# Estimates from a network trained on simulations for real and hypothetical materials (not calculations)

crystal	symmetry	system	theory	remark	result
V7La7O30	#148	-	ML-r²SCAN+U	-	bulk modulus 98 GPa
crystalline HfTiC2 on amorphous SiO2	-	-	ML-r2SCAN	a learned potential made the glass; this method failed a lab check	effective work function 4.47 eV
Si0.71875Ge0.28125/Ge on Si0.5625Ge0.4375(110)	-	-	ML-HSE06 with spin–orbit coupling	this method failed a lab check	electron barrier from the first layer into the second 0.21 eV
Pa8LiS17	#12	Pa/S site exchange, charge: 0	ML-r²SCAN+rVV10	-	energy to exchange two nearby atoms 6.06 eV